# Learned estimates of DFT results for materials that may not exist

1. Sc₇NbV₈WO₃₅ (110) (C2/m, #12), from the bulk band edges: ML-DFT-r2SCAN ionization potential 5.2 eV
2. chalcopyrite MgSiSb₂ (101), from the bulk band edges: ML-DFT-r2SCAN ionization potential 4.5 eV
3. Pr₂Pt₂O₇ pyrochlore (110), from the bulk band edges: ML-DFT-r2SCAN (remark: 4f levels left out) ionization potential 4.8 eV
4. InAlTe₂ (100) (I4̄2d, #122), from the bulk band edges: ML-r2SCAN+rVV10 ionization potential 5.0 eV
5. Sr₆AsP₃ (001) (P2₁/c, #14), from the bulk band edges: ML-DFT-r2SCAN ionization potential 2.9 eV
6. ZnCe₂Se₄ (110) (Fd3̄m, #227), from the bulk band edges: ML-DFT-r2SCAN ionization potential 4.5 eV
7. C₁₃H₁₈N₂O₇ (001) (P1, #1), from the bulk band edges: ML-DFT-HSE06 ionization potential 6.4 eV
8. Li₂O₂ (lithium peroxide) (P6₃/mmc, #194), (0001) surface, from the bulk band edges: ML-DFT-r2SCAN ionization potential 3.2 eV
9. C4H10N10O8P2Zn3 (C2/c), (110) surface, from the bulk band edges: ML-DFT-HSE06 ionization potential 7.6 eV
10. KVP₂S₇ (111̄) (C2, #5), from the bulk band edges: ML-DFT-HSE06 ionization potential 6.3 eV
11. CsK2SiF7 (P4/mbm), (110) surface, from the bulk band edges: ML-DFT-r2SCAN ionization potential 6.0 eV
12. LaO(O₂) (P4̄m2, #115), (112) surface, from the bulk band edges: ML-DFT-r2SCAN ionization potential 5.0 eV
13. Cu3VSe4 (Pmn21), (110) surface, from the bulk band edges: ML-DFT-r2SCAN ionization potential 5.0 eV
14. Fe₆MoO₁₂ (112) (C222, #21), from the bulk band edges: ML-DFT-HSE06 ionization potential 7.7 eV
15. PtPdSeS2 (C2/m), (001) surface, from the bulk band edges: ML-r2SCAN+rVV10 ionization potential 5.7 eV
16. Sr4FeVO8 (Cmmm), (110) surface, from the bulk band edges: ML-DFT-HSE06 ionization potential 4.3 eV
17. Mg3Cr2O7 (Cmc21), (111) surface, from the bulk band edges: ML-r2SCAN+U ionization potential 6.0 eV
18. Sr5Ta4O15 (P-3c1), (10-10) surface, from the bulk band edges: ML-DFT-HSE06 ionization potential 6.8 eV
19. AgZn₂InS₄ (101) (I4̄2m, #121), from the bulk band edges: ML-r2SCAN+rVV10 ionization potential 6.1 eV
20. KTiVCl₆ (111) (C2/c, #15), from the bulk band edges: ML-DFT-HSE06 ionization potential 5.8 eV
21. BiAlO₃ (331) (Fdd2, #43), from the bulk band edges: ML-DFT-r2SCAN ionization potential 6.6 eV
22. K₄Na₂Ti₃Bi₈Sb₄ (132) (P1̄, #2), from the bulk band edges: ML-r2SCAN+U ionization potential 3.9 eV
23. C₂₆H₃₆N₂O₄ (001) (P1̄, #2), from the bulk band edges: ML-DFT-HSE06 ionization potential 5.3 eV
24. SrSe₃ (111) (P4̄2₁m, #113), from the bulk band edges: ML-r2SCAN+rVV10 ionization potential 5.2 eV